According to ML-r2SCAN+rVV10, the Sn(101)/single-layer GeSe contact has an ideal work of separation (unrelaxed) of 0.5 J m-2.
According to ML-r2SCAN+rVV10, monolayer SnS on ZrC(100) has an ideal work of separation (unrelaxed) of 0.9 J m-2.
At the ML-r2SCAN+rVV10 level, the Ti(11-20)/single-layer Bi2Se3 contact shows an ideal work of separation (unrelaxed) of 6.2 J m-2.
At the ML-r2SCAN+rVV10 level, the Pt(100)/single-layer HfSe2 contact shows an ideal work of separation (unrelaxed) of 1.5 J m-2.
At the ML-r2SCAN+rVV10 level, the MoSi2(110)/single-layer MoSSe (Se side down) contact shows an ideal work of separation (unrelaxed) of 0.8 J m-2.
At the ML-r2SCAN+rVV10 level, monolayer MoS2 on NbSe2 shows an ideal work of separation (unrelaxed) of 0.3 J m-2.
According to ML-r2SCAN+rVV10, the AuIn2(111)/single-layer ZrNCl contact has an ideal work of separation (unrelaxed) of 0.3 J m-2.
At the ML-r2SCAN+rVV10 level, the Au(100)/single-layer BiOI contact shows an ideal work of separation (unrelaxed) of 0.5 J m-2.